Approximate values from a learned model for real and hypothetical materials:

When YLuHfO5 [C2/m] is calculated with ML-DFT-r2SCAN, the conduction-band effective mass is 0.58 m_e.
We ran ML-r2SCAN+rVV10 with HSE06 band edges on MoN(101̄0) [P6₃mc] on a BaF₂(110) [Fm3̄m] substrate (remark: this method failed a lab check) and found that its n-SBH is 2.43 eV.
We ran an ML model of a dielectric-dependent hybrid + SOC on the junction between SrHfO₃ and Pb₀.₅Ca₀.₅SnO₃, pseudomorphic on LaGaO₃(001) (remark: this method failed a lab check) and found that its conduction band step from the first layer to the second layer is -1.68 eV.
We ran ML-DFT-r2SCAN on LaNb₂Cr₃Mo₃W₃ [Amm2] and found that its ΔH_f is 0.15 eV per atom.